Estimates, from a fitted model

# ML-estimated band gap [eV]; ML-estimated total thermal conductivity [W m⁻¹ K⁻¹]
Cu3.49Mg6Sn3.51S16 is 1.66 1.63
GdZnBr4 is 4.31 0.75
Sm(AgO)3 is 2.15 1.11
Al0.72Cu1.28Se1.9 is 1.93 4.06
InCl2.92Br0.08 is 4.83 1.26
CsLi0.1Mo1.9O6 is 3.04 1.58
Ge0.07Pb0.93Se is 0.23 1.33
Cd0.15Ga0.8Sb0.85Te0.2 is 0.75 3.93
Cd11.64Si17Hg0.36B8O58 (P-4, No. 81) is 5.14 2.96
Mo0.25W0.75H6C2SeCl3O is 2.37 1.54
Zn0.86Ca0.14O is 3.46 6.7
SiEuCdSe4 is 2.42 1.08
Sb0.3Bi0.7SeI is 1.35 0.60
K3SiF7 is 9.18 1.20
Ba1.95Sr0.05MnLa6O12 is 3.39 1.54
LiSi3 is 0.86 9.0